Machine-learning estimates, not calculations

F-43m SiC(110) on P21/c NdSe2(100) was studied in ML-r2SCAN+rVV10, where its ideal work of separation (W_sep) equals 1.33 J m⁻².
WC-type ZrTe (101̄0)/tetragonal CoPt (001) was studied in ML-r2SCAN+rVV10, where its ideal work of separation (W_sep) equals 2.21 J m⁻².
Within ML-r2SCAN+rVV10, cubic YIr₂ (100)/fcc Au (100) is found to have an ideal work of separation (W_sep) of 3.39 J m⁻².
Within ML-r2SCAN+rVV10, I4/mmm WSi2(001) on P-3m1 Sb2Te(0001) is found to have an ideal work of separation (W_sep) of 0.97 J m⁻².
tetragonal Zr₂Si (101)/hexagonal ScTe (101̄0) was studied in ML-r2SCAN+rVV10, where its ideal work of separation (W_sep) equals 1.12 J m⁻².
perovskite Ti₃AlC (111)/cubic Ti₂C (111) was studied in ML-r2SCAN+rVV10, where its ideal work of separation (W_sep) equals 6.05 J m⁻².
Within ML-r2SCAN+rVV10, C40 TaGe₂ (101̄1)/cubic Ir (111) is found to have an ideal work of separation (W_sep) of 3.97 J m⁻².
tetragonal W₅Si₃ (100)/β-TeO₃ (101̄1) was studied in ML-r2SCAN+rVV10 (remark: this method failed a lab check: work of separation), where its ideal work of separation (W_sep) equals 4.85 J m⁻².
monoclinic Nb₂Se (001)/hexagonal AuSn (101̄0) was studied in ML-r2SCAN+rVV10, where its ideal work of separation (W_sep) equals 0.99 J m⁻².
Within ML-r2SCAN+rVV10, the Sn (100)/VN (110) interface (remark: this method has passed no lab check, and failed one on pairs that react) is found to have a separation work of 1.75 J m⁻².
Within ML-r2SCAN+rVV10, cubic LiBr (100)/orthorhombic Bi₂S₃ (100) is found to have an ideal work of separation (W_sep) of 0.29 J m⁻².
trigonal La₂O₂Se (011̄1)/tetragonal GeO₂ (110) was studied in ML-r2SCAN+rVV10, where its ideal work of separation (W_sep) equals 0.86 J m⁻².
Within ML-r2SCAN+rVV10, Pm-3m PrCd(110) on Fd-3m YIr2(111) is found to have an ideal work of separation (W_sep) of 2.99 J m⁻².
hexagonal HfB₂ (101̄1)/tetragonal MgF₂ (100) was studied in ML-r2SCAN+rVV10 (remark: this method failed a lab check: work of separation), where its ideal work of separation (W_sep) equals 1.38 J m⁻².
Within ML-r2SCAN+rVV10, Cmce Ga(001) on P63/m AcCl3(10-10) (remark: this method failed a lab check: work of separation) is found to have an ideal work of separation (W_sep) of 0.3 J m⁻².
Within ML-r2SCAN+rVV10, cubic IrP₃ (100)/cubic AlAs (100) is found to have an ideal work of separation (W_sep) of 1.79 J m⁻².